Estimated by a model fitted to DFT

estimated HSE06 run on InGaZnO4 in P2/m, Ca_Ga-V_Ga complex, an ordered alloy (remark: shallow levels aren't counted) finished: transition level above valence band (-1/-3) = 2.13 eV
ML-HSE06 run on monoclinic HfO2, 1NN complex of a single Ag atom replacing Hf with the Zr-on-Hf substitution (remark: shallow levels aren't counted) finished: energy of the 0/-1 transition above the valence band top = 0.89 eV
surrogate HSE06 run on 4H-SiC in P63mc, first-neighbour pair formed by the Cl-on-Si substitution and the C-on-Si substitution (remark: shallow levels aren't counted) finished: thermodynamic +1/0 level above the valence band = 2.09 eV
ML-predicted HSE06 run on β-Si3N4, Br on N's site next to Mg on Si's site (remark: shallow levels aren't counted) finished: transition level for 0/-2 relative to the VBM = 4.49 eV
estimated HSE06 run on monoclinic ZrO2 in P21/c, carbon replacing a zirconium atom paired with selenium on the oxygen site (remark: shallow levels aren't counted) finished: transition level above valence band (+4/+2) = 1.18 eV
ML-HSE06 run on ZnTe in F-43m, Ag on Zn's site next to Si on Te's site (remark: shallow levels aren't counted) finished: ε(0/-1) above the valence band maximum = 0.36 eV
ML-predicted HSE06 run on germanium, one Be atom in an interstitial position paired with the N_Ge substitutional defect at nearest-neighbour distance (remark: shallow levels aren't counted) finished: +1/-1 level relative to the VBM = 0.58 eV
ML-estimated HSE06 run on β-Ga2O3 in C2/m, P_Ga-P_O complex (remark: shallow levels aren't counted) finished: (+1/-1) level measured from the valence band maximum = 4.06 eV